| compound | space group | theory | formation energy [eV/atom] |
|---|---|---|---|
| Ga3FeSiMoO11 | P21 | ML-r²SCAN+rVV10 | -2.18 |
| Ti₂Ga₅Ge | P4̄m2 | ML-r2SCAN | -0.37 |
| CaLaMg₁₀ | P6̄2m | ML-r2SCAN | -0.05 |
| SrGa₃ | P6₃/mmc | ML-r2SCAN | -0.38 |
| BaIn₄Se₇ | Pmn2₁ | ML-r2SCAN | -0.96 |
| Ca₄BiSbS | I4mm | ML-r²SCAN+rVV10 | -1.46 |
| Nb₂SiTe₄ | P2₁/c | ML-r²SCAN+rVV10 | -0.56 |
| LiFeCrSe₃ | R3c | ML-r2SCAN | -0.81 |
| Pt₂AgGa₂ | C2/m | ML-r2SCAN | -0.46 |
| C₁₂H₉Cl₂N₃O₄ | P1̄ | ML-r²SCAN+rVV10 | -0.19 |
| In₅Ge₅Si₅AsP₄ | Pmn2₁ | ML-r²SCAN+rVV10 | -0.15 |
| YSc3C3 | R3c | ML-r²SCAN+rVV10 | -0.55 |